Neural-network predictions (not first-principles results).

| crystal | symmetry | theory | hole mass [m_e] |
|---|---|---|---|
| Rb₂Nb₂Se₃S | #156 | ML-r2SCAN | 0.8 |
| K₂NpCl₄F₂ | #12 | ML-r2SCAN+rVV10 | 20 |
| La₇Cu₁₆AuO₃₂ | #1 | ML-r2SCAN+U | 9 |
| ZnAgBi2F8 | P1 | ML-r2SCAN | 9 |
| ScGaTe₃ | #40 | ML-r2SCAN+rVV10 | 0.4 |
| CaMnF₄ | #12 | ML-r2SCAN+U+rVV10 | 10 |
| Co₂(PO₄)V | #15 | ML-r2SCAN+U | 5 |
| Sr3GdN3 | Cc | ML-r2SCAN+rVV10 | 2.6 |
| C₄H₄CdO₆ | #14 | ML-r2SCAN+rVV10 | 4 |
| SrHg₂F₈ | #97 | ML-r2SCAN | 10 |
| IrSiSe₃ | #148 | ML-r2SCAN | 1.3 |
| Cs₄MgF₆ | #167 | ML-r2SCAN | 16 |
| CaBiIO₆ | #149 | ML-r2SCAN | 1.9 |
| C₅H₆ClN₃O | #62 | ML-r2SCAN+rVV10 | 5 |
| SrCo₂F₆ | #162 | ML-r2SCAN+U | 23 |
| Ba₃Y₂SnO₉ | #2 | ML-r2SCAN | 3.0 |
| Cs₈NbCuSb₄ | #2 | ML-r2SCAN+rVV10 | 6 |
| Dy₃CuSiS₇ | #43 | ML-r2SCAN+rVV10 | 1.9 |
| ReCO₄N₃H₆ | #2 | ML-r2SCAN+rVV10 | 10 |
| Ca(HMoO₄)₂·H₂O | #14 | ML-r2SCAN+rVV10 | 13 |
| Rb₂AgYbCl₆ | #225 | ML-r2SCAN+rVV10 | 1.3 |
| CuP5NH3I4 | P1 | ML-r2SCAN+rVV10 | 2.1 |
| C₅H₉N₃ | #19 | ML-r2SCAN+rVV10 | 6 |
| PbSnI₆ | #164 | ML-r2SCAN+rVV10 | 1.7 |
| ZnCo₂SnO₆ | #146 | ML-r2SCAN | 5 |
| Ra₄SbAsO | #5 | ML-r2SCAN+rVV10 | 0.7 |
| SmHfO3Cl | C2/m | ML-r2SCAN | 4 |
| Tb₃V₂FeSb₆O₂₀ | #11 | ML-r2SCAN | 7 |
| BaAu₂CrS₄ | #23 | ML-r2SCAN | 0.8 |
| Bi₂Se₂Te | #71 | ML-r2SCAN+rVV10 | 0.23 |
| Cs₁₇RbP₃H₉ | #127 | ML-r2SCAN+rVV10 | 1.7 |
| CaTi₂SnO₆ | #25 | ML-r2SCAN | 1.0 |